Ba$_2$P$_2$S$_6$ (P2$_1$/c), N incorporated on the S sublattice (N$_{S}$); ML-r2SCAN+rVV10 with HSE06 band edges (remark: further charges may be stable); (1-/0) CTL above the VBM: 1.33 eV
Ca$_2$GeMg$_2$Si (P4mm), H in an interstitial position (H$_{i}$); ML-r2SCAN with HSE06 band edges (remark: further charges may be stable); (1-/0) CTL above the VBM: 0.19 eV
MgCdZn2Se4 (I-42m), S on Se's site; ML-DD-RSH-CAM (remark: further charges may be stable); (1-/0) CTL above the VBM: 3.32 eV
Al$_2$F$_{12}$Sr$_3$ (Pnnm), native Al interstitial (Al$_{i}$); ML-hybrid DFT (HSE06) (remark: further charges may be stable); (1-/0) CTL above the VBM: 8.14 eV
HfO2 (Pca21), Fe on Hf's site; ML-hybrid DFT (HSE06) (remark: further charges may be stable); (1-/0) CTL above the VBM: 0.78 eV
Li2MgSnSe4 (P21), Cu on Mg's site; ML-DD-RSH-CAM (remark: further charges may be stable); (1-/0) CTL above the VBM: 2.00 eV
K$_2$O$_4$PdZn$_2$ (Pbam), vacant Zn site (Va$_{Zn}$); ML-DFT (r2SCAN) (remark: further charges may be stable); (1-/0) CTL above the VBM: 0.88 eV
CN$_2$OSn$_2$ (Pccn), In incorporated on the Sn sublattice (In$_{Sn}$); ML-r2SCAN with HSE06 band edges (remark: further charges may be stable); (1-/0) CTL above the VBM: 0.36 eV
B$_2$Se$_6$SnTi (R$\bar{3}$), vacant B site (Va$_{B}$); ML-r2SCAN with HSE06 band edges (remark: further charges may be stable); (1-/0) CTL above the VBM: 0.37 eV
MnOPY (R$\bar{3}$m), antisite P on the O sublattice (P$_{O}$); ML-hybrid DFT (HSE06) (remark: further charges may be stable); (1-/0) CTL above the VBM: 0.23 eV
AgNpO$_6$Sr$_2$ (Cm), antisite Np on the O sublattice (Np$_{O}$); ML-hybrid DFT (HSE06) (remark: further charges may be stable); (1-/0) CTL above the VBM: 1.81 eV
Ba$_2$MgO$_6$W (Fm$\bar{3}$m), Os incorporated on the W sublattice (Os$_{W}$); ML-hybrid DFT (HSE06) (remark: further charges may be stable); (1-/0) CTL above the VBM: 1.39 eV
AsMgSbSi (Cc), vacant As site (Va$_{As}$); ML-r2SCAN with HSE06 band edges (remark: further charges may be stable); (1-/0) CTL above the VBM: 0.67 eV
PbS$_2$ (P2), Tl incorporated on the Pb sublattice (Tl$_{Pb}$); ML-hybrid DFT (HSE06) (remark: further charges may be stable); (1-/0) CTL above the VBM: 0.11 eV
CdGa$_4$Sb$_4$Se (R3m), N incorporated on the Sb sublattice (N$_{Sb}$); ML-r2SCAN+rVV10 with HSE06 band edges (remark: further charges may be stable); (1-/0) CTL above the VBM: 0.82 eV
Rb4ThW4O16 (C2/c), Mn on Th's site; ML-DD-RSH-CAM (remark: further charges may be stable); (1-/0) CTL above the VBM: 2.68 eV
LiPr4IrO8 (Cmmm), C on O's site; ML-r2SCAN with HSE06 band edges (remark: further charges may be stable; 4f levels left out); (1-/0) CTL above the VBM: 1.19 eV
Cs2GaBSe4 (I-4), Se vacancy; ML-r2SCAN with HSE06 band edges (remark: further charges may be stable); (1-/0) CTL above the VBM: 2.46 eV
BaTe2 (I4/mcm), Sn on Te's site; ML-r2SCAN+rVV10 with HSE06 band edges (remark: further charges may be stable); (1-/0) CTL above the VBM: 0.53 eV
ScAlCO (P63mc), Mg on Sc's site; ML-r2SCAN with HSE06 band edges (remark: further charges may be stable); (1-/0) CTL above the VBM: 0.12 eV
Mg3Se2S (Cc), Cl on S's site; ML-r2SCAN+rVV10 with HSE06 band edges (remark: further charges may be stable); (1-/0) CTL above the VBM: 3.80 eV
LuGaO3 (R-3c), Ni on Ga's site; ML-r2SCAN with HSE06 band edges (remark: further charges may be stable); (1-/0) CTL above the VBM: 2.19 eV
O$_8$ScSe$_2$V (P2$_1$/c), P incorporated on the Sc sublattice (P$_{Sc}$); ML-hybrid DFT (HSE06) (remark: further charges may be stable); (1-/0) CTL above the VBM: 3.05 eV
Ga$_2$GeO$_5$ (Cmcm), Si incorporated on the Ga sublattice (Si$_{Ga}$); ML-hybrid DFT (HSE06) (remark: further charges may be stable); (1-/0) CTL above the VBM: 4.68 eV